- Zn0.375Mg0.625Se0.625Te0.375/Zn0.125Mg0.875S0.375Te0.625 on InAs(110): ML-HSE06 + SOC estimated Eg(Zn₀.₃₇₅Mg₀.₆₂₅Se₀.₆₂₅Te₀.₃₇₅) 2.2 eV
- Si₀.₆₅₆₂₅Ge₀.₃₁₂₅Sn₀.₀₃₁₂₅/GaN interface, (001) orientation, at the in-plane lattice constant of Si₀.₂₅Ge₀.₇₅: ML-HSE06 + SOC estimated Eg(Si₀.₆₅₆₂₅Ge₀.₃₁₂₅Sn₀.₀₃₁₂₅) 0.9 eV
- In₀.₃₇₅Al₀.₄₃₇₅Ga₀.₁₈₇₅As₀.₃₁₂₅Sb₀.₆₈₇₅/InAs₀.₃₇₅P₀.₆₂₅ interface, (001) orientation, at the in-plane lattice constant of InAs₀.₃₇₅P₀.₆₂₅: ML-HSE06 + SOC estimated Eg(In₀.₃₇₅Al₀.₄₃₇₅Ga₀.₁₈₇₅As₀.₃₁₂₅Sb₀.₆₈₇₅) 0.9 eV
- In₀.₅₆₂₅Ga₀.₄₃₇₅As/In₀.₈₁₂₅Al₀.₁₈₇₅As interface, (001) orientation, at the in-plane lattice constant of InP: ML-HSE06 + SOC estimated Eg(In₀.₅₆₂₅Ga₀.₄₃₇₅As) 0.6 eV
- Al0.9375Ga0.0625As0.3125P0.6875/GaAs0.375P0.625 on GaAs(001): ML-HSE06 + SOC estimated Eg(Al₀.₉₃₇₅Ga₀.₀₆₂₅As₀.₃₁₂₅P₀.₆₈₇₅) 1.9 eV
- GaSb/In0.0625Al0.9375As on GaSb(001): ML-HSE06 + SOC estimated Eg(GaSb) 0.6 eV
- Si₀.₇₁₈₇₅Ge₀.₂₁₈₇₅Sn₀.₀₆₂₅/In₀.₁₂₅Ga₀.₈₇₅As₀.₇₅P₀.₂₅ interface, (001) orientation, at the in-plane lattice constant of Si: ML-HSE06 + SOC estimated Eg(Si₀.₇₁₈₇₅Ge₀.₂₁₈₇₅Sn₀.₀₆₂₅) 0.7 eV
- Hg₀.₂₅Mg₀.₇₅Se/Zn₀.₃₁₂₅Mg₀.₆₈₇₅Se₀.₃₁₂₅Te₀.₆₈₇₅ interface, (110) orientation, at the in-plane lattice constant of GaSb: ML-HSE06 + SOC estimated Eg(Hg₀.₂₅Mg₀.₇₅Se) 2.0 eV
- Si₀.₄₀₆₂₅Ge₀.₅₉₃₇₅/Si₀.₇₁₈₇₅Ge₀.₁₈₇₅Sn₀.₀₉₃₇₅ interface, (001) orientation, at the in-plane lattice constant of Si₀.₅Ge₀.₅: ML-HSE06 + SOC estimated Eg(Si₀.₄₀₆₂₅Ge₀.₅₉₃₇₅) 0.9 eV
- In₀.₃₁₂₅Ga₀.₆₈₇₅P/Al₀.₀₆₂₅Ga₀.₉₃₇₅As₀.₈₁₂₅Sb₀.₁₈₇₅ interface, (001) orientation, at the in-plane lattice constant of AlP: ML-HSE06 + SOC estimated Eg(In₀.₃₁₂₅Ga₀.₆₈₇₅P) 2.0 eV
- AlAs0.6875P0.3125/Zn0.3125Cd0.4375Mg0.25S on Zn0.4375Cd0.5625S(001): ML-HSE06 + SOC estimated Eg(AlAs₀.₆₈₇₅P₀.₃₁₂₅) 1.9 eV
- GaAs₀.₅₆₂₅P₀.₄₃₇₅/In₀.₁₈₇₅Al₀.₈₁₂₅As₀.₈₁₂₅Sb₀.₁₈₇₅ interface, (001) orientation, at the in-plane lattice constant of GaAs: ML-HSE06 + SOC estimated Eg(GaAs₀.₅₆₂₅P₀.₄₃₇₅) 1.7 eV
- Al₀.₃₇₅Ga₀.₆₂₅As/In₀.₁₈₇₅Al₀.₈₁₂₅P interface, (001) orientation, at the in-plane lattice constant of GaAs: ML-HSE06 + SOC estimated Eg(Al₀.₃₇₅Ga₀.₆₂₅As) 1.8 eV
- In0.3125Al0.375Ga0.3125As0.25Sb0.75/AlSb on In0.81Al0.19As(001): ML-HSE06 + SOC estimated Eg(In₀.₃₁₂₅Al₀.₃₇₅Ga₀.₃₁₂₅As₀.₂₅Sb₀.₇₅) 0.9 eV
- CdS₀.₃₁₂₅Se₀.₆₈₇₅/In₀.₄₃₇₅Al₀.₁₈₇₅Ga₀.₃₇₅As interface, (110) orientation, at the in-plane lattice constant of InP: ML-HSE06 + SOC estimated Eg(CdS₀.₃₁₂₅Se₀.₆₈₇₅) 1.5 eV
- GaAs₀.₄₃₇₅P₀.₅₆₂₅/Al₀.₆₈₇₅Ga₀.₃₁₂₅As₀.₆₈₇₅Sb₀.₃₁₂₅ interface, (001) orientation, at the in-plane lattice constant of AlP₀.₃₇₅Sb₀.₆₂₅: ML-HSE06 + SOC estimated Eg(GaAs₀.₄₃₇₅P₀.₅₆₂₅) 0.8 eV
- Ge₀.₉₀₆₂₅Sn₀.₀₉₃₇₅/In₀.₃₁₂₅Al₀.₅₆₂₅Ga₀.₁₂₅P interface, (001) orientation, at the in-plane lattice constant of ZnTe: ML-HSE06 + SOC estimated Eg(Ge₀.₉₀₆₂₅Sn₀.₀₉₃₇₅) 0.11 eV
- AlAs0.625Sb0.375/In0.5625Al0.4375As on GaAs(001): ML-HSE06 + SOC estimated Eg(AlAs₀.₆₂₅Sb₀.₃₇₅) 1.3 eV
- Ge/GaAs₀.₁₂₅P₀.₈₇₅ interface, (001) orientation, at the in-plane lattice constant of GaAs: ML-HSE06 + SOC estimated Eg(Ge) 0.7 eV
- Zn₀.₆₈₇₅Cd₀.₃₁₂₅Se/Zn₀.₃₁₂₅Cd₀.₆₈₇₅S interface, (001) orientation, at the in-plane lattice constant of Zn₀.₇₅Cd₀.₂₅Se: ML-HSE06 + SOC estimated Eg(Zn₀.₆₈₇₅Cd₀.₃₁₂₅Se) 1.9 eV
- Si₀.₅₉₃₇₅Ge₀.₂₈₁₂₅Sn₀.₁₂₅/Si₀.₄₆₈₇₅Ge₀.₄₀₆₂₅Sn₀.₁₂₅ interface, (001) orientation, at the in-plane lattice constant of Si₀.₂₅Ge₀.₇₅: ML-HSE06 + SOC estimated Eg(Si₀.₅₉₃₇₅Ge₀.₂₈₁₂₅Sn₀.₁₂₅) 0.8 eV
- In0.1875Ga0.8125P0.625Sb0.375/Si0.875Ge0.125 on Si0.40625Ge0.59375(001): ML-HSE06 + SOC estimated Eg(In₀.₁₈₇₅Ga₀.₈₁₂₅P₀.₆₂₅Sb₀.₃₇₅) 1.0 eV
- ZnS₀.₁₂₅Te₀.₈₇₅/Ge interface, (001) orientation, at the in-plane lattice constant of GaAs: ML-HSE06 + SOC estimated Eg(ZnS₀.₁₂₅Te₀.₈₇₅) 1.6 eV
- Al₀.₇₅Ga₀.₂₅As₀.₆₂₅Sb₀.₃₇₅/GaAs₀.₄₃₇₅Sb₀.₅₆₂₅ interface, (110) orientation, at the in-plane lattice constant of In₀.₁₈₇₅Ga₀.₈₁₂₅As: ML-HSE06 + SOC estimated Eg(Al₀.₇₅Ga₀.₂₅As₀.₆₂₅Sb₀.₃₇₅) 1.3 eV